Task: estimate the ML-r²SCAN result for amorphous silicon titanium oxynitride (Si0.53Ti0.47O0.8N0.8) (remark: a learned potential made the glass).
Answer: static relative permittivity εr 15.3

Q: What does ML-r²SCAN give for In and Sn on each other's sites in Mg4InSn3 in Pmmm (charge: 0)?
A: The formation energy of a pair of neighbouring anti-site defects is -0.08 eV.

Task: estimate the ML-r²SCAN result for AlSr deposited on Al2O3 (remark: a learned potential made the glass).
Answer: work of separation W_sep without relaxation 1.93 J/m^2

Task: estimate the ML-r²SCAN result for amorphous S0.5P0.27As0.23 (remark: a learned potential made the glass).
Answer: static relative permittivity εr 8.6

Task: estimate the ML-DD-r²SCANH with spin-orbit coupling result for strontium selenogallate in Cccm, orthorhombic.
Answer: predicted electronic band gap 3.23 eV

Task: estimate the ML-r²SCAN+rVV10 with HSE06 band edges result for the LaInO3(001)–Pd(111) interface.
Answer: electron Schottky barrier 2.10 eV

Q: What does ML-r²SCAN+rVV10 give for amorphous Sn76Ga9In9Zn6 oxide (remark: a learned potential made the glass)?
A: The ΔE_form is -1.76 eV/atom.

Task: estimate the ML-r²SCAN+rVV10 result for amorphous Te-Ag (25 at.% Ag, balance Te) (remark: a learned potential made the glass).
Answer: density 6.70 g/cm3